Estimates, from a fitted model

Columns: ML-estimated Debye temperature θ_D [K]; ML-estimated coefficient of thermal conductivity [W/(m K)]; ML-estimated formation enthalpy [eV/atom]; ML-estimated modulus of elasticity [GPa]; ML-estimated fusion temperature [K]
BaTa2MnCr (I4/mmm) = 217 3.49 0.10 90 1475
Cs2K0.2Cu3.8O3 = 177 1.12 -1.0 30.4 1152
Na6SrWO6 = 387 1.82 -2.0 82 1275
Ca2Cd3Ni = 237 38.3 -0.30 65 960
LaSrCaO4 = 403 1.87 -3.3 132 2088
CrSn4 = 217 7.3 -0.03 83 760
Zr0.79Ti0.21CoSb = 394 11.6 -0.76 199 1857
Tb2Nb2AuO = 250 8.8 -1.2 145 1805
YMn2.99Ni0.08Zn15.16In3.77 = 303 16.9 -0.16 115 1018
CuNi(GeSb)4 = 268 16.0 -0.06 88 738
Te0.85Se0.15F4 = 193 0.76 -2.0 24.7 441
SrAgGd = 157 9.1 -0.20 31.7 1005
Sr2Cr3(VSe)2 (I4/mmm) = 297 3.60 -0.70 99 1682
Cr2PSe4 = 231 2.85 -0.54 61 1205
Tm5Mo2I12 = 131 0.81 -1.2 32.5 1202
Mg2In = 230 59 -0.13 36.5 733